Machine-learning estimates for real and hypothetical materials.

When the Pb$_6$O(BO$_3$)$_3$Br(110) surface (space group #57) is calculated with ML-r2SCAN+rVV10, the ionization energy is 5.5 eV. When the C$_4$S$_2$Cl$_{12}$(100) surface (space group #14) is calculated with ML-r2SCAN+rVV10, the ionization energy is 7.1 eV. We ran ML-r2SCAN+U on a (0001) slab of titanium lead oxide (TiPbO$_3$) (space group #148) and found that its ionization energy is 4.8 eV. We ran ML-r2SCAN on the SrLaZnRuO$_6$(010) surface (space group #7) and found that its ionization energy is 5.4 eV.